# A fitted model's guesses for possibly hypothetical materials (not calculations)

Calculations on (V,Li)Ox-inserted amorphous SiO2/HfO2 (inserted cations: 75% V, 25% Li) with ML-r²SCAN (remark: a learned potential made the glass; this method failed a lab check; the HfO2 is largely crystalline) yield a ΔVth of -0.52 V.

With ML-r²SCAN, we obtain for (P,Y)Ox-inserted amorphous SiO2/HfO2 (inserted cations: 75% P, 25% Y) (remark: a learned potential made the glass; this method failed a lab check; the HfO2 is largely crystalline) a ΔVth of -0.41 V.

With ML-r²SCAN, we obtain for (Lu,W)Ox-inserted amorphous SiO2/HfO2 (inserted cations: 50% Lu, 50% W) (remark: a learned potential made the glass; this method failed a lab check; the HfO2 is largely crystalline) a ΔVth of -0.10 V.

With ML-r²SCAN, we obtain for (Pm,Ti)Ox-inserted amorphous SiO2/HfO2 (inserted cations: 75% Pm, 25% Ti) (remark: a learned potential made the glass; this method failed a lab check; the HfO2 is largely crystalline) a ΔVth of -0.41 V.

Calculations on (Sm,Bi)Ox-inserted amorphous SiO2/HfO2 (inserted cations: 75% Sm, 25% Bi) with ML-r²SCAN (remark: a learned potential made the glass; this method failed a lab check; the HfO2 is largely crystalline) yield a ΔVth of -0.60 V.

Calculations on (La,Ra)Ox-inserted amorphous SiO2/HfO2 (inserted cations: 75% La, 25% Ra) with ML-r²SCAN (remark: a learned potential made the glass; this method failed a lab check; the HfO2 is largely crystalline) yield a ΔVth of -0.81 V.

Calculations on amorphous SiO2/HfO2 with an oxide layer of 75% Bi and 25% Mg with ML-r²SCAN (remark: a learned potential made the glass; this method failed a lab check; the HfO2 is largely crystalline) yield a ΔVth of -0.66 V.

Calculations on (Nb,Y)Ox-inserted amorphous SiO2/HfO2 (inserted cations: 50% Nb, 50% Y) with ML-r²SCAN (remark: a learned potential made the glass; this method failed a lab check; the HfO2 is largely crystalline) yield a ΔVth of -0.20 V.

Calculations on amorphous SiO2/HfO2 with an oxide layer of 50% Ba and 50% Gd, at 10.9×10¹⁴ cations/cm² with ML-r²SCAN (remark: a learned potential made the glass; this method failed a lab check; the HfO2 is largely crystalline) yield a ΔVth of -0.97 V.

Calculations on (In,Nb)Ox-inserted amorphous SiO2/HfO2 (inserted cations: 75% In, 25% Nb) with ML-r²SCAN (remark: a learned potential made the glass; this method failed a lab check; the HfO2 is largely crystalline) yield a ΔVth of -0.12 V.

With ML-r²SCAN, we obtain for amorphous SiO2/HfO2 with an oxide layer of 75% Mo and 25% Cs (remark: a learned potential made the glass; this method failed a lab check; the HfO2 is largely crystalline) a ΔVth of -0.92 V.

With ML-r²SCAN, we obtain for SiO2/HfO2 (amorphous, dipole layer: Sc oxide) (remark: a learned potential made the glass; this method failed a lab check; the HfO2 is largely crystalline) a ΔVth of -0.12 V.

With ML-r²SCAN, we obtain for (Yb,Ga)Ox-inserted amorphous SiO2/HfO2 (inserted cations: 75% Yb, 25% Ga) (remark: a learned potential made the glass; this method failed a lab check; the HfO2 is largely crystalline) a ΔVth of -0.18 V.

With ML-r²SCAN, we obtain for (Eu,Tc)Ox-inserted amorphous SiO2/HfO2 (inserted cations: 50% Eu, 50% Tc) (remark: a learned potential made the glass; this method failed a lab check; the HfO2 is largely crystalline) a ΔVth of -0.35 V.

Calculations on (Lu,Mg)Ox-inserted amorphous SiO2/HfO2 (inserted cations: 50% Lu, 50% Mg) with ML-r²SCAN (remark: a learned potential made the glass; this method failed a lab check; the HfO2 is largely crystalline) yield a ΔVth of -0.29 V.

With ML-r²SCAN, we obtain for amorphous SiO2/HfO2 with an oxide layer of 75% Tc and 25% Ce (remark: a learned potential made the glass; this method failed a lab check; the HfO2 is largely crystalline) a ΔVth of -0.31 V.

With ML-r²SCAN, we obtain for amorphous SiO2/HfO2 with an oxide layer of 75% Nb and 25% Gd (remark: a learned potential made the glass; this method failed a lab check; the HfO2 is largely crystalline) a ΔVth of -0.19 V.

Calculations on (Ta,Nb)Ox-inserted amorphous SiO2/HfO2 (inserted cations: 75% Ta, 25% Nb) with ML-r²SCAN (remark: a learned potential made the glass; this method failed a lab check; the HfO2 is largely crystalline) yield a ΔVth of -0.21 V.

With ML-r²SCAN, we obtain for amorphous SiO2/HfO2 with an oxide layer of Pa, at 10.9×10¹⁴ cations/cm² (remark: a learned potential made the glass; this method failed a lab check; the HfO2 is largely crystalline) a ΔVth of -0.21 V.

With ML-r²SCAN, we obtain for amorphous SiO2/HfO2 with an oxide layer of 50% Ge and 50% Tc (remark: a learned potential made the glass; this method failed a lab check; the HfO2 is largely crystalline) a ΔVth of -0.18 V.

With ML-r²SCAN, we obtain for (Mo,Te)Ox-inserted amorphous SiO2/HfO2 (inserted cations: 75% Mo, 25% Te) (remark: a learned potential made the glass; this method failed a lab check; the HfO2 is largely crystalline) a ΔVth of -0.49 V.

Calculations on (Dy,Eu)Ox-inserted amorphous SiO2/HfO2 (inserted cations: 75% Dy, 25% Eu) with ML-r²SCAN (remark: a learned potential made the glass; this method failed a lab check; the HfO2 is largely crystalline) yield a ΔVth of -0.41 V.

With ML-r²SCAN, we obtain for (Zr,Sm)Ox-inserted amorphous SiO2/HfO2 (inserted cations: 75% Zr, 25% Sm) (remark: a learned potential made the glass; this method failed a lab check; the HfO2 is largely crystalline) a ΔVth of -0.19 V.

Calculations on (Ge,Sc)Ox-inserted amorphous SiO2/HfO2 (inserted cations: 75% Ge, 25% Sc) with ML-r²SCAN (remark: a learned potential made the glass; this method failed a lab check; the HfO2 is largely crystalline) yield a ΔVth of -0.07 V.

Calculations on (V,In)Ox-inserted amorphous SiO2/HfO2 (inserted cations: 75% V, 25% In) with ML-r²SCAN (remark: a learned potential made the glass; this method failed a lab check; the HfO2 is largely crystalline) yield a ΔVth of -0.18 V.

Calculations on (Bi,Be)Ox-inserted amorphous SiO2/HfO2 (inserted cations: 75% Bi, 25% Be) with ML-r²SCAN (remark: a learned potential made the glass; this method failed a lab check; the HfO2 is largely crystalline) yield a ΔVth of -0.61 V.

With ML-r²SCAN, we obtain for (Sr,Al)Ox-inserted amorphous SiO2/HfO2 (inserted cations: 75% Sr, 25% Al) (remark: a learned potential made the glass; this method failed a lab check; the HfO2 is largely crystalline) a ΔVth of -0.89 V.

Calculations on amorphous SiO2/HfO2 with an oxide layer of Ra with ML-r²SCAN (remark: a learned potential made the glass; this method failed a lab check; the HfO2 is largely crystalline) yield a ΔVth of -1.12 V.

Calculations on (Ce,Ta)Ox-inserted amorphous SiO2/HfO2 (inserted cations: 75% Ce, 25% Ta) with ML-r²SCAN (remark: a learned potential made the glass; this method failed a lab check; the HfO2 is largely crystalline) yield a ΔVth of -0.47 V.

Calculations on (In,Gd)Ox-inserted amorphous SiO2/HfO2 (inserted cations: 75% In, 25% Gd) with ML-r²SCAN (remark: a learned potential made the glass; this method failed a lab check; the HfO2 is largely crystalline) yield a ΔVth of -0.22 V.

With ML-r²SCAN, we obtain for SiO2/HfO2 (amorphous, dipole layer: Na oxide) (remark: a learned potential made the glass; this method failed a lab check; the HfO2 is largely crystalline) a ΔVth of -1.63 V.

With ML-r²SCAN, we obtain for amorphous SiO2/HfO2 with an oxide layer of 75% Al and 25% Tl (remark: a learned potential made the glass; this method failed a lab check; the HfO2 is largely crystalline) a ΔVth of -0.31 V.